Estimated by a model fitted to DFT

When the complex formed by an oxygen-on-nitrogen substitution and interstitial vanadium in β-silicon nitride is calculated with ML-DFT-HSE06, the binding energy of the complex ((O_N-vanadium_i)^{•••} formed from O_N^{•} + vanadium_i^{••}, positive if bound) is -1.59 eV.

When the strontium-fluorine pair (Sr_Y–F_i) in cubic yttria (Ia-3) is calculated with ML-predicted DFT-HSE06, the binding energy of the complex (neutral defects, positive if bound) is 0.9 eV.